These calculated values have been blurred a little, so none is exact

At the approximate HSE06 level, the La_Hf-N_O pair in polar orthorhombic HfO2 shows a binding energy (positive if they attract) (Fermi level at mid-gap) of -0.27 eV.

According to approximate HSE06, Y on Al's site next to interstitial O in alpha-Al2O3 (R-3c) has a binding energy (positive if they attract) (Y_Al(0) + O_i(+1) → Y_Al–O_i(+1)) of 0.49 eV.

According to approximate HSE06, gallium replacing a silicon atom next to magnesium at a silicon site in α-quartz SiO2 (remark: the host may rearrange around Mg_Si(0)) has a neutral binding energy of 2.03 eV.

According to approximate HSE06, the B_Si-B_Si complex in 3C-SiC has a binding energy (attraction positive) for B_Si(-1) + B_Si(0) → B_Si–B_Si(-1) of 0.72 eV.